Estimates, from a fitted model

For each compound: ML-estimated Young's modulus [GPa]; ML-estimated incompressibility [gigapascals]; ML-estimated Debye characteristic temperature [K]
Sc$_{0.96}$Lu$_{0.04}$Ge$_{2}$ 142 88 378
Yb2ErPO7 193 151 426
Ni$_{0.37}$Os$_{0.63}$ 425 314 426
Co$_{0.3}$Mn$_{0.7}$ 207 128 444
LaEu3 22.9 13.0 122
Sc$_{1.2}$Yb$_{0.8}$Si$_{2}$O$_{7}$ 202 159 576
H$_{2}$V$_{2}$C$_{3}$N 202 122 675
Fe0.86Mn0.14Pt [P4/mmm] 227 208 308